Rough figures, taken from calculations and perturbed at random

crystal; space group; system; method; remark; result
β-Si3N4; -; vacancy on the Si sublattice and an extra O atom between lattice sites side by side; approximate HSE06; "v_Si–O_i(+2) can rearrange into a lower defect; v_Si–O_i can rearrange into a lower defect; v_Si can rearrange into a lower defect"; energy gain upon v_Si(0) + O_i(+1) + h⁺ → v_Si–O_i(+2) 4.44 eV
alpha-Al2O3; R-3c; Mg_Al-Si_Al pair; approximate HSE06; -; +1/0 thermodynamic level (from VBM) 0.65 eV